Estimates, from a fitted model

# ML-estimated E_g [eV]; ML-estimated energy of formation [eV per atom]; ML-estimated heat conductivity [W/(cm K)]
Ga0.96Cu0.04As (P63mc, no. 186) 1.32, -0.40, 0.103
Zn0.3Ga0.92P0.7S0.08 1.75, -0.48, 0.0423
Sn2.25Ge0.75N4 1.88, -0.06, 0.221
Cu2Cr0.01Ge0.99Se3 0.91, -0.29, 0.0168
Cr4InO8 (F-43m, no. 216) 2.63, -2.27, 0.064
VBi(SO4)2 2.27, -1.65, 0.0166
Ga0.9In0.1As0.28Sb0.72 0.62, -0.24, 0.056
Lu3SbO7 4.71, -3.25, 0.0174